Machine-learning estimates, not calculations

With ML-estimated r2SCAN+rVV10, we obtain for I4/mcm Nb5Si3(110) on P42/mnm MoO2(100) a work of separation per unit area of 2.71 J/m^2. With ML-estimated r2SCAN+rVV10, we obtain for monoclinic MoO2(010) on a Li2O(111) substrate (remark: this method failed a lab check: work of separation) a work of separation per unit area of 0.55 J/m^2. Calculations on ZrH2(101) on a ZnCl2(110) substrate with ML-estimated r2SCAN+rVV10 (remark: this method failed a lab check: work of separation) yield a work of separation per unit area of 0.89 J/m^2. With ML-estimated r2SCAN+rVV10, we obtain for Pb2OClF(010) on a Ba2CaWO6(110) substrate a work of separation per unit area of 0.43 J/m^2. With ML-estimated r2SCAN+rVV10, we obtain for Hf3Ge2(100) on an Au(100) substrate a work of separation per unit area of 3.55 J/m^2. With ML-estimated r2SCAN+rVV10, we obtain for Sb2Te3(0001) on an In2Ge2O7(010) substrate a work of separation per unit area of 0.47 J/m^2. With ML-estimated r2SCAN+rVV10, we obtain for I4/mcm W2B(001) on F-43m ZnS(110) (remark: this method failed a lab check: work of separation) a work of separation per unit area of 2.5 J/m^2. Calculations on Nb3Pt(111) on a Zr2Se(010) substrate with ML-estimated r2SCAN+rVV10 yield a work of separation per unit area of 3.26 J/m^2. Calculations on NbTe4(110) on a Zr3AlN(010) substrate with ML-estimated r2SCAN+rVV10 yield a work of separation per unit area of 3 J/m^2. Calculations on rhombohedral Al2O3(01-12) on a Ba2PCl(0001) substrate with ML-estimated r2SCAN+rVV10 yield a work of separation per unit area of 0.58 J/m^2. Calculations on Pbam Ca2SnO4(101) on Pn-3m Ag2O(110) with ML-estimated r2SCAN+rVV10 yield a work of separation per unit area of 1.49 J/m^2. With ML-estimated r2SCAN+rVV10, we obtain for Ga(010) on SiC(110) (zinc blende structure) (remark: this method failed its lab check) an interface separation energy of 2.57 J/m^2. With ML-estimated r2SCAN+rVV10, we obtain for NbTe2(20-1) on a V3Sb(100) substrate a work of separation per unit area of 1.81 J/m^2. Calculations on LiZn(100) on an Ag2O(100) substrate with ML-estimated r2SCAN+rVV10 (remark: this method failed a lab check: work of separation) yield a work of separation per unit area of 3.21 J/m^2. Calculations on MoSi2(110) on a t-HfO2(101) substrate with ML-estimated r2SCAN+rVV10 (remark: this method failed a lab check: work of separation) yield a work of separation per unit area of 1.29 J/m^2. Calculations on I4/mmm Na4OI2(001) on P21212 As2SO6(001) with ML-estimated r2SCAN+rVV10 yield a work of separation per unit area of 0.26 J/m^2.